Surrogate-model predictions

δ-NbN(100) covered by hexagonal magnesium(0001) / ML-estimated r2SCAN+rVV10 / work of separation 1.36 J/m²
antifluorite potassium sulfide (110) covered by cubic TiIr3(110) / ML-estimated r2SCAN+rVV10 (remark: this method failed a lab check: work of separation) / work of separation 1.48 J/m²
cubic HfW2(100) covered by hexagonal dysprosium(10-10) / ML-estimated r2SCAN+rVV10 / work of separation 3.87 J/m²
monoclinic Nb6C5(11-1) covered by orthorhombic YGe3(021) / ML-estimated r2SCAN+rVV10 / work of separation 2.8 J/m²
orthorhombic AlGaN2(010) [wurtzite (10-10)] covered by rhombohedral AgScO2(11-20) / ML-estimated r2SCAN+rVV10 / work of separation 2.23 J/m²
β-BaCu4S3(010) covered by orthorhombic AlGaN2(010) [wurtzite (10-10)] / ML-estimated r2SCAN+rVV10 / work of separation 0.6 J/m²
tetragonal barium ditelluride (112) covered by silica(100) (P41212) / ML-estimated r2SCAN+rVV10 / work of separation 1.82 J/m²
P63/mmc K3Bi(0001) on P63/mmc MoS2(0001) / ML-estimated r2SCAN+rVV10 / work of separation 0.42 J/m²
scandium(0001)/hafnium disilicide (111) (C49 type) interface / ML-estimated r2SCAN+rVV10 (remark: this method has passed no lab check, and failed one on pairs that react) / work of separation 3.57 J/m²
Pt(001) on MoB2(01−12) (rhombohedral MoB2 structure) / ML-estimated r2SCAN+rVV10 (remark: this method has passed no lab check, and failed one on pairs that react) / work of separation 4.53 J/m²
cubic Mo3Ge(111) covered by orthorhombic copper germanium telluride (101) / ML-estimated r2SCAN+rVV10 / work of separation 3.3 J/m²
Cmcm SrSn(001) on P63/mmc C(0001) / ML-estimated r2SCAN+rVV10 / work of separation 0.32 J/m²
titanium disilicide (010) (Fddd) covered by fcc platinum(111) / ML-estimated r2SCAN+rVV10 / work of separation 5.02 J/m²
copper(111)/yttrium orthovanadate (110) (zircon type) interface / ML-estimated r2SCAN+rVV10 (remark: this method failed a lab check: a work of adhesion's change between two substrates) / work of separation 0.71 J/m²
Pt(001) on CdF2(111) (fluorite structure) / ML-estimated r2SCAN+rVV10 (remark: this method failed a lab check: a work of adhesion's change between two substrates) / work of separation 0.73 J/m²
cubic lithium bromide (100) covered by cubic HoTl(110) / ML-estimated r2SCAN+rVV10 (remark: this method failed a lab check: work of separation) / work of separation 0.41 J/m²